Machine-learned estimates follow: all values approximate what the named method would give, and none is a calculation or measurement. Some random noise has been added.

Estimated total binding energy (fully separated minus clustered, neutral charge states throughout) for the C2SnV cluster in Si (ML-predicted HSE06): 1.83 eV.
In ML-predicted r2SCAN+rVV10, the film-substrate work of separation (including relaxation, with the impurity remaining on the surface where it is more stable) associated with Rh(111) in contact with Sr-ended SrHfO3(101) (orthorhombic perovskite structure) across an interface containing Cl impurities at 7.5e14 cm⁻² (remark: this method failed a lab check: a work of adhesion's change between two substrates) is 0.9 J/m2.
The entry for the Cl interstitial at the interface between CoAl and Si(001) (remark: an idealized interface) records the ML-predicted r2SCAN interfacial segregation energy as about -4.91 eV.
Here the stepwise interstitial binding energy for the Zn interstitial added to the B2V complex in silicon (remark: all defects neutral) is given by ML-predicted HSE06 as about 4.1 eV.
In the case of Br substituting for Ge and Hf occupying one Ge site in adjacent positions in the germanium lattice, the pair binding energy (neutral charge states, negative if unbound) from ML-predicted HSE06 is about 2.2 eV.
[ML-predicted r2SCAN] The relaxed separation work for the Cu(001)-on-MoB(112) (α-MoB structure) interface carrying F at 1/2 monolayer coverage (remark: not checked against measurements) is 1.0 J/m2.
ML-predicted HSE06 | silicon containing one Zr atom in place of a host Si atom and a substitutional Se atom as nearest neighbours | pairing energy (isolated neutral defects minus neutral pair, positive if bound) | about 1.7 eV
According to ML-predicted HSE06, the defect binding energy (pair and separate parts all uncharged, positive means bound) for interstitial vanadium and Cl at an interstitial site in adjacent positions in the Ge lattice equals 0.8 eV.
Estimated relaxed film-substrate work of separation for NiAl(110) deposited over N at 4.5 atoms per nm² on Al-ended 211 MAX-type Ti2AlC(0001) (remark: this method has passed no lab check, and failed one on pairs that react) (ML-predicted r2SCAN+rVV10): about 1.9 J/m².
For a system consisting of the C_i defect held at a vacancy whose nearest neighbours include two In in Si (remark: all defects neutral), the ML-predicted HSE06 stepwise interstitial binding energy is 4.72 eV.
Note that the ML-predicted r2SCAN+rVV10 impurity-modified work of separation for CaSnO3(001) (orthorhombic perovskite structure) coated with Ir(111), with a sheet density of 1.0e15 H atoms per cm² at the boundary (remark: this method failed a lab check: a work of adhesion's change between two substrates) is 0.9 J/m².
ML-predicted HSE06 | the nearest-neighbour pair of a substitutional Mo atom and Nb on a host lattice site in Si (remark: all defects neutral) | pairwise binding energy | 3.3 eV
The ML-predicted r2SCAN functional places the segregation energy per atom (most stable interface position minus a position inside the semiconductor) for a single C interstitial where VIr3 (relaxed from COD 1538096) meets Ge(001) (remark: an idealized interface) at about -3.1 eV.
Density functional theory with ML-predicted r2SCAN puts the relaxed separation energy per unit area for the Pt(111)/pseudobrookite-type Ta3N5(110) stack with N at a dose of 9.8e14 cm^-2 between the layers (remark: not checked against measurements) at 0.3 J/m².
